These calculated values have been blurred a little, so none is exact.

Going by approximate HSE, the migration barrier (along [0 1 0]) for helium hopping between interstitial positions in ordered crystalline InGaZnO4 (neutral) should be about 1.15 eV.
Note that the approximate HSE migration barrier (in all three dimensions) for silicon hopping between interstitial positions in rhombohedral LaAlO3 (neutral) (remark: r2SCAN's barrier changed by -0.34 eV from the smaller supercell to the larger, so it may not be converged in the cell's size) is about 1.75 eV.
As for germanium hopping between interstitial positions in rhombohedral LiTaO3 (+4 charge state), the migration barrier (in all three dimensions) with approximate HSE comes out at 2.80 eV.
Based on approximate HSE, the migration barrier (in all three dimensions) for H migration by the interstitial mechanism in Sc2O3 (Ia-3, bixbyite, charge -1) is estimated at 1.51 eV.
The migration barrier (in all three dimensions) obtained with approximate r²SCAN for tantalum hopping between interstitial positions in rhombohedral LaAlO3 (+5 charge state) (remark: In r2SCAN a form with the displaced host atom further from the guest, or the host further rearranged, lies up to 0.7 eV below the lowest compact form) is about 3.59 eV.
With the approximate r²SCAN functional, the migration barrier (in all three dimensions) for magnesium hopping between interstitial positions in Si (+2 charge state) works out to about 1.58 eV.
The migration barrier (in all three dimensions) obtained with approximate r²SCAN for S migration by the interstitial mechanism in Si (Fd-3m, diamond-cubic, charge 0) is about 1.4 eV.
When V_B-mediated Hf_B diffusion in zinc-blende BN (-2 charge state) is treated with approximate r²SCAN, the migration barrier (in all three dimensions) is 5.0 eV.
With exchange and correlation described by approximate r²SCAN, the migration barrier (in all three dimensions) for titanium hopping between interstitial positions in GaAs (+1 charge state, unpaired electrons: 3) is 1.14 eV.
